Rough figures, taken from calculations and perturbed at random.

Property: Ev(GaSb) - Ev(InAs0.375P0.625); system: the interface of GaSb with InAsP (P fraction 0.625), pseudomorphic on InAs(001); approximate HSE06 with spin–orbit coupling value: about 0.71 eV.
Approximate r2SCAN (VASP, relaxed) predicts the segregation energy E_seg from the bulk for S for Ge in plane 1 (site 3, with 1 Ge and 3 Si as neighbours) at a contact of amorphous Ti0.50(Si,Ge)0.50 on Si0.5Ge0.5, sample 15 to be -1.64 eV.
The approximate r2SCAN meta-GGA data give the E_seg (from bulk Ge) for Cu_i at the Ge/Si(110) heterointerface (0.8×10¹⁴ atoms/cm²) (remark: another sort of site lies lower) as -0.4 eV.
For B substituting for Si in plane 4 (site 4, 4 Si neighbors) at the a-Ti0.50Si0.50/Si interface, sample 14, we find the approximate r2SCAN (VASP, relaxed, k points: 4) n-SBH change to be about 0.51 eV.
Approximate HSE06 hybrid DFT predicts the pair binding energy (neutral pair from neutral constituents, energy released on pairing) for a complex of a silicon substitutional on gallium and an indium substitutional on gallium in wurtzite GaN (P63mc) to be 0.36 eV.
For the energy of segregation to the interface from within Al0.5Ga0.5As for Cl_i at the Al0.5Ga0.5As/GaAs(001) heterointerface (1.56×10¹⁴ atoms/cm²), the approximate r2SCAN meta-GGA value is -0.01 eV.
Approximate r2SCAN+rVV10 with HSE06 band edges | an orthorhombic YScO3 (100)/cubic CaF2 (110) heterostructure | Ev(YScO3) - Ev(CaF2) | about 3.6 eV
